Estimates, from a fitted model

Columns: ML-estimated bandgap [electron volts]; ML-estimated thermal conductivity [W m⁻¹ K⁻¹]
HCl$_3$O$_8$ (P2$_1$/c, monoclinic) = 5.9 1.82
SrSiAs$_2$ = 1.4 3.55
C$_3$O$_8$ = 5.3 4.38
Hf$_2$Co$_3$S$_8$ = 0.76 2.85
Tl$_2$Cu$_2$SnS$_2$Se$_2$ = 1.2 0.75
Pb$_{1.49}$Sn$_{1.51}$O$_4$ = 2.4 3.35
Eu$_5$As$_2$S$_9$Br$_3$ = 1.7 1.18
Li2Ca2PdSe3S = 1.5 1.64
EuZnSiS$_4$ = 2.7 1.50
Cs2Si(PSe3)2 = 2.1 0.60
Ca2ZnNSb = 1.0 2.56
CoBiAsO$_5$ = 2.8 2.05
Lu$_{0.8}$Er$_{0.2}$VO$_4$ = 3.7 6.4
Gd$_{1.26}$Er$_{0.74}$Se$_3$ = 1.4 1.01
ytterbium(III) hydride (P$\bar{3}$c1, trigonal) = 1.9 4.69
Ag$_3$WIO$_4$ = 2.6 0.55